| Crystal | Space group | Case | Functional | Ionization potential (IP) [eV] |
|---|---|---|---|---|
| Tl2NiGeO5 | P-1 | (010)-oriented surface, from the bulk band edges | ML-r²SCAN+U | 5.46 |